{"compound": "Al2 Bi1 Te3", "space_group": "Immm", "system": "(010) surface plane", "method": "ML-r2SCAN", "vacuum work function [eV]": 4.32}
{"compound": "Cr1 Mo6 W1", "space_group": "P4/mmm", "system": "(001) surface plane", "method": "ML-r2SCAN", "vacuum work function [eV]": 4.01}